formula, functional, remark, n-SBH [eV]
Fe (110)–1L-WS2 interface, ML-r²SCAN+rVV10 with HSE06 band edges, this method failed a lab check, 0.78
Ca2N–1L-MoSe2 interface, ML-r²SCAN+rVV10 with HSE06 band edges, this method failed a lab check, 0.53
TaC (100)–1L-SnSe interface, ML-r²SCAN+rVV10 with HSE06 band edges, this method failed a lab check, 0.36
monolayer phosphorene on PdTe2, ML-r²SCAN+rVV10 with HSE06 band edges, this method failed a lab check, 0.79
monolayer WSSe (S side down) on Pd(110), ML-r²SCAN+rVV10 with HSE06 band edges, this method failed a lab check, 0.89
monolayer MoSi2N4 on Pt(110), ML-r²SCAN+rVV10 with HSE06 band edges, this method failed a lab check, 0.45
AuAl2 (111)–1L-BiOCl interface, ML-r²SCAN+rVV10 with HSE06 band edges, this method failed a lab check, -0.37
W (100)–1L-α-In2Se3 (tetrahedral In down) interface, ML-r²SCAN+rVV10 with HSE06 band edges, this method failed a lab check, 0.40
RhTe2–1L-PdS2 interface, ML-r²SCAN+rVV10 with HSE06 band edges, this method failed a lab check, 0.96
monolayer Bi2Se3 on V(110), ML-r²SCAN+rVV10 with HSE06 band edges, this method failed a lab check, -0.40
monolayer GeS on CoSi2(110), ML-r²SCAN+rVV10 with HSE06 band edges, this method failed a lab check, 1.23
monolayer α-In2Se3 (tetrahedral In down) on Ir(111), ML-r²SCAN+rVV10 with HSE06 band edges, this method failed a lab check, 0.58
monolayer Bi2Te3 on Os(0001), ML-r²SCAN+rVV10 with HSE06 band edges, this method failed a lab check, -0.68
NiSi2 (111)–1L-GaSe interface, ML-r²SCAN+rVV10 with HSE06 band edges, this method failed a lab check, 1.20
ZrN (100)–1L-Sb2Te3 interface, ML-r²SCAN+rVV10 with HSE06 band edges, this method failed a lab check, -0.44
As (0001)–1L-MoSSe (S side down) interface, ML-r²SCAN+rVV10 with HSE06 band edges, this method failed a lab check, 0.17
monolayer GeSe on Ga(010), ML-r²SCAN+rVV10 with HSE06 band edges, this method failed a lab check, 0.94
monolayer PtSe2 on TiTe2, ML-r²SCAN+rVV10 with HSE06 band edges, this method failed a lab check, 0.89
monolayer PdS2 on TaN(110), ML-r²SCAN+rVV10 with HSE06 band edges, this method failed a lab check, 1.17
Ru (10-11)–1L-WSSe (S side down) interface, ML-r²SCAN+rVV10 with HSE06 band edges, this method failed a lab check, 0.74
monolayer MoSe2 on TaSe2, ML-r²SCAN+rVV10 with HSE06 band edges, this method failed a lab check, 1.58
NiTe2–1L-GaS interface, ML-r²SCAN+rVV10 with HSE06 band edges, this method failed a lab check, 0.98
Ni (100)–1L-ZrSe2 interface, ML-r²SCAN+rVV10 with HSE06 band edges, this method failed a lab check, 0.32
monolayer WSi2N4 on Pb(110), ML-r²SCAN+rVV10 with HSE06 band edges, this method failed a lab check, 0.63
HfN (100)–1L-GaTe interface, ML-r²SCAN+rVV10 with HSE06 band edges, this method failed a lab check, 0.39
Pd (111)–1L-GeSe interface, ML-r²SCAN+rVV10 with HSE06 band edges, this method failed a lab check, 0.91
monolayer MoTe2 on Sb(0001), ML-r²SCAN+rVV10 with HSE06 band edges, this method failed a lab check, 0.35
Ta (100)–1L-PdS2 interface, ML-r²SCAN+rVV10 with HSE06 band edges, this method failed a lab check, 1.40
Ta2Se–1L-ZrS2 interface, ML-r²SCAN+rVV10 with HSE06 band edges, this method failed a lab check, 0.26
Sn (101)–1L-SnSe interface, ML-r²SCAN+rVV10 with HSE06 band edges, this method failed a lab check, 0.74
TiN (110)–1L-MoSi2N4 interface, ML-r²SCAN+rVV10 with HSE06 band edges, this method failed a lab check, -0.09
Au (111)–1L-WSSe (Se side down) interface, ML-r²SCAN+rVV10 with HSE06 band edges, this method failed a lab check, 1.15